# ML estimates for materials that may not exist (not calculations)

ML-r2SCAN+rVV10 run on CdHfO3·H2O (space group Amm2, #38) finished: effective mass of holes = 1.8 m0
ML-r2SCAN+rVV10 run on C8H18O4S4 (space group C2/c) finished: effective mass of holes = 8 m0
ML-r2SCAN+rVV10 run on MgAgCsSe2 (space group Cmme, #67) finished: effective mass of holes = 0.9 m0
ML-r2SCAN+rVV10 run on ZnSr2As2 (space group Ibam, #72) finished: effective mass of holes = 0.6 m0
ML-r2SCAN run on PtBa2Si2O7 (space group P-42_1m, #113) finished: effective mass of holes = 6 m0
ML-HSE06 with spin-orbit coupling where it matters, averaged at 300 K, over all directions run on Gd3LaSe4S2 (space group Fmm2, #42) finished: avg. mh* at the HSE06 level = 0.6 m0
ML-r2SCAN+rVV10 run on Ca2IClF2 (space group P4mm, #99) finished: effective mass of holes = 1.4 m0
ML-r2SCAN run on Y2O2S (space group P63/mmc) finished: effective mass of holes = 1.2 m0
ML-r2SCAN+rVV10 run on CdSr2SbP (space group Cmc2_1, #36) finished: effective mass of holes = 0.4 m0
ML-r2SCAN+U+rVV10 run on Mn2CrCl6 (space group C2/m, #12) finished: effective mass of holes = 6 m0
ML-r2SCAN run on RhSc16Bi15O48 (space group R3, #146) finished: effective mass of holes = 12 m0
ML-r2SCAN+rVV10 run on P2SnTe2Se (space group Cmc2_1, #36) finished: effective mass of holes = 0.5 m0
ML-r2SCAN run on Np3V3NiO14 (space group P-1) finished: effective mass of holes = 15 m0
ML-r2SCAN+rVV10 run on Ba2TeCl2 (space group P-3m1) finished: effective mass of holes = 1.9 m0
ML-r2SCAN+U run on Sn2NiReO5 (space group Cc) finished: effective mass of holes = 2.3 m0
ML-r2SCAN+rVV10 run on Li2Al3VS8 (space group P-1) finished: effective mass of holes = 1.3 m0
ML-r2SCAN+U run on CrGaCa2O6 (space group Cmc2_1, #36) finished: effective mass of holes = 8 m0
ML-r2SCAN+rVV10 run on Pb2Mo3Ta2O17 (space group R-3m, #166) finished: effective mass of holes = 6 m0
ML-r2SCAN run on Ca2AgScSe4 (space group P2/m) finished: effective mass of holes = 0.6 m0
ML-r2SCAN run on Zn5K2P4 (space group Cmcm, #63) finished: effective mass of holes = 0.6 m0
ML-r2SCAN+rVV10 run on K2MgSn2Se7 (space group C2/m) finished: effective mass of holes = 1.4 m0
ML-r2SCAN+rVV10 run on yttrium bromide (YBr3) (space group P6_3/m, #176) finished: effective mass of holes = 1.7 m0
ML-r2SCAN run on Ca4Zn2SbWN5 (space group C222_1, #20) finished: effective mass of holes = 0.7 m0
ML-r2SCAN+rVV10 run on RbNaAg2Br4 (space group I222) finished: effective mass of holes = 0.7 m0